Source of all values: a machine-learned model estimating the named method's output, not calculations or measurements. Some random noise has been added.

As for an extra boron atom between lattice sites at the boundary between Si (110) and a film of Mo (remark: an idealized interface), the interface segregation energy (lowest-energy interface site minus semiconductor bulk site) with ML-estimated r2SCAN comes out at -3.5 eV.
Turning to interstitial silver located at the Si (100)/Bi boundary (remark: an idealized interface), the ML-estimated r2SCAN segregation energy per dopant atom amounts to about -1.9 eV.
Note that the ML-estimated r2SCAN minimum segregation energy (interface minus semiconductor interior, at the most favourable site) for the amorphous Al$_{0.6}$Si$_{0.4}$O$_{1.7}$/Si (100) interface with the boron interstitial (remark: an idealized interface; a learned potential made the glass) is -1.97 eV.
The ML-estimated r2SCAN value of the bulk-to-interface transfer energy (dopant energy at the best interface site minus that in the semiconductor) for VRh$_3$ on SiGe (100) with an extra platinum atom between lattice sites at the interface (remark: an idealized interface) is -2.1 eV.
The entry for Cr$_3$Si (A15) on SiGe (110) with nitrogen at a site normally held by Si at the interface (remark: an idealized interface) records the ML-estimated r2SCAN bulk-to-interface segregation energy as about -2.7 eV.
Entry for zinc substituting for Ge at the buried interface of Yb-covered Ge (110) (remark: an idealized interface): ML-estimated r2SCAN dopant segregation energy = -0.9 eV.
The ML-estimated r2SCAN number for the segregation energy (negative when the best interface site is more stable than a site inside the semiconductor) of the Sn_Si substitutional defect at the buried interface of ScNiSi (relaxed from COD 1523283)-covered Si (100) (remark: an idealized interface) is 0.5 eV.
We report the ML-estimated r2SCAN segregation energy for a single tellurium atom replacing Si where CrGe meets Si (111) (remark: an idealized interface) as -1.7 eV.
Entry for the oxygen interstitial at the plane of contact between PtSi (MnP type) and Ge (111) (remark: an idealized interface): ML-estimated r2SCAN best-site segregation energy = about -0.6 eV.
Evaluating the segregation energy per dopant atom for one carbon atom in an interstitial position sitting between the VP$_4$ film and the SiGe (100) surface (remark: an idealized interface) with ML-estimated r2SCAN gives -2.6 eV.
In the ML-estimated r2SCAN description of an interface between HfZn$_2$ (relaxed from COD 7221109) and Si (100) containing germanium occupying one Si site (remark: an idealized interface), the dopant segregation energy (best interface site relative to the semiconductor interior, negative if the interface is preferred) is 0.10 eV.
Here the interfacial segregation energy (energy at the preferred interface site, taking the semiconductor interior as zero) for a single phosphorus atom replacing Ge at the interface that Ge (110) forms with Y$_3$Si$_5$ (AlB2 type with ordered vacancies) (remark: an idealized interface) is given by ML-estimated r2SCAN as -1.8 eV.
For the gallium-on-Si substitution at an interface site in the Pt$_3$Si/SiGe (100) stack (remark: an idealized interface), ML-estimated r2SCAN gives the segregation energy per dopant atom as about -0.9 eV.
Estimated best-site segregation energy for substitutional carbon at the Si (110) face beneath a layer of Pd (remark: an idealized interface) (ML-estimated r2SCAN): -1.1 eV.
The value we adopt for the ML-estimated r2SCAN segregation energy (negative when the best interface site is more stable than a site inside the semiconductor) of the nitrogen-on-Si substitution at the junction of Ti$_2$Cu$_3$ and Si (100) (remark: an idealized interface) is about -4.3 eV.
The ML-estimated r2SCAN prediction for the energy of segregation (dopant at the optimal interface site minus dopant in the semiconductor) of carbon on the Ge sublattice in the interfacial region of Ni$_3$Ge (Cu3Au type)/Ge (110) (remark: an idealized interface) is -0.8 eV.
ML-estimated r2SCAN predicts the segregation energy (negative when the best interface site is more stable than a site inside the semiconductor) for one nitrogen atom in an interstitial position at the interface that Si (110) forms with NbGe$_2$ (CrSi2 type) (remark: an idealized interface) to be -1.4 eV.
